Machine-learning estimates, not calculations

Task: estimate the surrogate r²SCAN+rVV10 result for aluminum phosphide (110) grown on indium antimonide (100).
Answer: ideal work of separation (W_sep) 0.71 J m⁻²